{"compound": "GaN channel with an a-AlAsO4 dielectric", "method": "ML-r2SCAN with hybrid band edges", "remark": "a learned potential made the glass; this method failed a lab check", "conduction band offset (insulator minus the semiconductor) [eV]": 2.09}